Properties predicted by machine learning.

With ML-r²SCAN+rVV10 with HSE06 band edges, we obtain for Ir(111) on K-ended KMgF3(001) (cubic perovskite structure) an electron injection barrier of 6.16 eV.
Calculations on a film of Ni(001) on AlN(10−10) with ML-r²SCAN+rVV10 with HSE06 band edges yield an electron injection barrier of 3.22 eV.
Calculations on a film of CuZn(110) on Na2O(110) with ML-r²SCAN+rVV10 with HSE06 band edges yield an electron injection barrier of 0.77 eV.
With ML-r²SCAN+rVV10 with HSE06 band edges, we obtain for a film of Rh(001) on LaScO3(001) an electron injection barrier of 2.72 eV.